Learned estimates of DFT results for real and hypothetical materials (not simulated directly).

At the ML-DFT (r2SCAN) level, Si-La-Ba-O-N glass (cation ratio Si:La:Ba = 61:27:12, N/(N+O) = 0.52) (remark: a learned potential made the glass) shows a static dielectric constant of 14.1.
According to ML-DFT (r2SCAN), the (010) surface of orthorhombic CuSiPS (space group Pmn21) has an ionisation energy of 4.70 eV.
At the ML-hybrid DFT (HSE06) level, Zn6PoO6 (space group R-3m) shows a predicted band gap of 0.00 eV.
According to ML-r2SCAN with HSE06 band edges, a lithium-on-lead antisite defect (LiPb) in tetragonal PbLi2SiS4 (space group I-42m) (remark: further charges may be stable) has a (−/0) defect level above the top of the valence band of 0.33 eV.
At the ML-r2SCAN with HSE06 band edges level, Pa on Mn's site in MnPaSe3 (space group Cmcm) (remark: further charges may be stable) shows a (0/+) defect level above the top of the valence band of 1.00 eV.
At the ML-r2SCAN with HSE06 band edges level, Pd2B on Ga2AsSb(001) (remark: this method failed a lab check) shows an Ec − EF at the interface of 0.16 eV.
At the ML-hybrid DFT (HSE06) level, triclinic LiKSe2O7 (space group P-1) shows a predicted band gap of 5.48 eV.
At the ML-r2SCAN+rVV10 with HSE06 band edges level, a film of Au(100) on B6O(0001) (remark: this method failed a lab check) shows an Ec − EF at the interface of 0.61 eV.